Machine-learning estimates, not calculations

Formula & Symmetry & System & Functional & Remark & Result \\
\hline
silicon & - & H interstitial in the first coordination shell of an extra Mn atom between lattice sites & ML-HSE06 & - & complex binding energy for total charge 0 1.9 eV \\
GaN & - & Re_i, q = +2, wurtzite & estimated HSE06 & - & migration barrier 1.46 eV \\
antiferrodistortive SrTiO3 & - & Fe on Ti's site next to Sc on Ti's site & ML-estimated HSE06 & shallow levels aren't counted & location of ε(-2/-3) above the valence band edge 3.21 eV \\
wurtzite AlN & P63mc & nearest-neighbor pair of a vacant N site and Sn replacing an Al atom & ML-estimated HSE06 & - & energy lowering upon pairing, Sn_Al(-1) + v_N(-2) → Sn_Al–v_N(-3) 2.97 eV \\
2H-WS2 & P63/mmc & Cl on S's site next to Ge on W's site & ML-predicted HSE06 & - & binding energy in the neutral charge state 1.79 eV \\
orthorhombic Si2N2O & - & Al on Si's site next to Ca on Si's site & estimated HSE06 & shallow levels aren't counted & transition level above valence band (-2/-3) 3.39 eV \\
diamond & - & P_C-H_i complex & ML-HSE06 & - & binding energy with pair and constituents neutral 2.38 eV \\
InGaZnO4 & P2/m & Ge_Zn substitutional defect and the O monovacancy side by side, an ordered alloy & ML-estimated HSE06 & - & binding energy (positive if they attract) (Ge_Zn(+2) + v_O(+2) → Ge_Zn–v_O(+4)) -1.39 eV \\
bixbyite In2O3 & - & Mo replacing an In atom paired with interstitial Cu & ML-predicted HSE06 & shallow levels aren't counted & distance of the +3/+2 level below the conduction band 0.75 eV \\
zinc-blende InP & F-43m & Lu on In's site next to interstitial Na & ML-estimated HSE06 & - & binding energy (positive if they attract) (between neutral defects) 0.03 eV \\
monoclinic ZrO2 & - & substitutional Lu on the Zr site with the Al_Zr substitutional defect as its nearest neighbour & ML-predicted HSE06 & - & binding energy (attraction positive) for Al_Zr(+1) + Lu_Zr(-1) → Al_Zr–Lu_Zr(0) 1.39 eV \\
2H-MoS2 & P63/mmc & Fe-on-Mo substitution immediately neighbouring Zn on the Mo sublattice & estimated HSE06 & shallow levels aren't counted & 0/-1 level, VBM-referenced 0.32 eV \\